Values estimated by a neural network for real and hypothetical materials (not first-principles results)

According to ML-r²SCANh, SiOF2 in P4bm has a predicted band gap Eg of 7.71 eV.
At the ML-DFT (r2SCAN) level, a (301)-oriented surface of PdBe12 intermetallic in I4/mmm shows a WF of 4.87 eV.
According to ML-r²SCAN+U, BaSrMn2S6 in Fm-3m (remark: without LO-TO splitting) has a highest-frequency Γ mode without LO–TO splitting of 367 cm-1.
At the ML-hybrid DFT (HSE06) level, a substitutional aluminum impurity at the phosphorus site in cobalt diphosphide in P2_1/c (remark: further charges may be stable) shows an ε(1+/0) − Ev of 0.24 eV.
According to ML-HSE06 with spin–orbit coupling, Zn0.4375Cd0.5625Se/In0.4375Ga0.5625As on GaSb(001) (remark: this method failed a lab check) has a valence band offset (Zn0.4375Cd0.5625Se relative to In0.4375Ga0.5625As) of -0.85 eV.
At the ML-r²SCAN with HSE06 band edges level, ScAl3 deposited on N-terminated diamond(110) (remark: this method failed a lab check) shows an n-SBH of 2.48 eV.
At the ML-r²SCAN+rVV10 level, an antimonous chloride(010) slab in Pmmn shows an ionization energy of 7.55 eV.
At the ML-r²SCAN+rVV10 level, Fm-3m Au(111) on P63/mmc Ti2AlN(0001) (remark: this method failed a lab check) shows a work per unit area to separate the interface into two free surfaces of 4.50 J/m2.
According to ML-r²SCAN+rVV10, two-layer TaMnTe3 (remark: this method failed a lab check) has an energy per unit area required to separate the layers of 0.327 J/m2.
At the ML-HSE06 with spin–orbit coupling level, the In0.375Al0.25Ga0.375As0.375Sb0.625/Ge interface on a (001) In0.375Al0.625As substrate (remark: this method failed a lab check) shows a valence band offset (In0.375Al0.25Ga0.375As0.375Sb0.625 relative to Ge) of -0.04 eV.
At the ML-r²SCAN+rVV10 level, ML WSSe (Se side down) in contact with Zn(10-10) shows an unrelaxed interfacial cleavage energy of 0.40 J/m2.
At the ML-hybrid DFT (HSE06) level, Ba3ZnTi4O12 (barium zinc titanium oxide) in Im-3m shows a predicted band gap Eg of 3.41 eV.
According to ML-DFT (r2SCAN), ThBi intermetallic in Fm-3m has a mean linear CTE at 300 K of 9.1 ppm/K.
At the ML-DFT (r2SCAN) level, amorphous 51SiO2–22.1Al2O3–12.1Sc2O3–14.8TiO2 (mol%) (remark: a learned potential made the glass) shows an energy of formation of -3.14 eV atom⁻¹.
According to ML-r²SCAN+rVV10, a SrTeSe2(100) slab in Aea2 has a surface energy per unit area of 0.40 J/m2.
At the ML-DFT (r2SCAN) level, Sr9Zr15Bi2O43 (strontium zirconium bismuth oxide) in C2/c shows a formation energy from the elements of -3.39 eV atom⁻¹.
At the ML-r²SCAN+rVV10 with HSE06 band edges level, a LiI(110)/ZnCr2O4(110) heterostructure shows a valence band offset (LiI relative to ZnCr2O4) of 0.53 eV.
According to ML-r²SCAN with HSE06's shift, amorphous Ge32Se55S13 (remark: a learned potential made the glass; this method failed a lab check) has a predicted Tauc band gap of 1.67 eV.
At the ML-DFT (r2SCAN) level, the (101) surface of Ni5Ti4 in I4/mmm shows a WF of 3.94 eV.
At the ML-RPBE level, the (010) surface of Mg2ZrTi3C2N4 in Cmm2 shows an E_ads(O) from RPBE of 0.09 eV.
According to ML-hybrid DFT (HSE06), a substitutional chlorine impurity at the oxygen site in BP4O7N3 in Cc (remark: further charges may be stable) has an ε(0/1−) − Ev of 3.82 eV.
At the ML-r²SCAN+rVV10 level, lithium tetraiodoindate in I-4 shows a conduction-band effective mass of 0.96 mₑ.
At the ML-DFT (r2SCAN) level, an ordered Ba0.5Ca0.5O2(110) slab in P-1 shows an ionization energy of 3.82 eV.
According to ML-DFT (r2SCAN), a (100)-oriented surface of TlCuHfTe3 (thallium copper hafnium telluride) in P2_1/m has an ionization energy of 3.77 eV.